According to ML-r²SCAN, CaY₂Sn₂ [#127] has an enthalpy of formation of -0.8 eV atom⁻¹. According to ML-HSE, BaSrTe₅Pt₂ [#12] has an estimated E_gap of 0.0 eV. According to ML-r2SCAN+rVV10, NaNi₃S₃ [#176] has a compression modulus of 45 GPa. At the ML-r2SCAN with HSE06 band edges level, a Li_Mg center in Mg₃CoZrO₆ [#167] (remark: further charges may be stable) shows a (0/−1) thermodynamic transition level above the valence band edge of 1.1 eV. According to ML-r2SCAN with HSE06's shift, Hf₀.₈₅Ta₀.₀₈Zr₀.₀₇O₂.₀₄ glass (remark: a learned potential made the glass; this method failed a lab check) has an estimated Tauc-plot optical bandgap of 5.1 eV. At the ML-r2SCAN+rVV10 level, CuAl₂Br₈ [#14] shows a shear modulus of 6 GPa. At the ML-r2SCAN+rVV10 with HSE06 band edges level, Pb(111)/Y₂O₃(110) shows an n-type Schottky barrier height of 2.4 eV. According to ML-r2SCAN with HSE06's shift, As₀.₃₇Te₀.₁₉Se₀.₄₄ glass (remark: a learned potential made the glass; this method failed a lab check) has an estimated Tauc-plot optical bandgap of 1.2 eV.